Estimates for ideal, clean interfaces

Compound & Method & Remark & Work of separation [J/m²] \\
\hline
L21 Co₂FeAl (100) grown on tetragonal strontium disulfide (001) & ML-estimated r2SCAN+rVV10 & this method failed a lab check: work of separation & 2.7 \\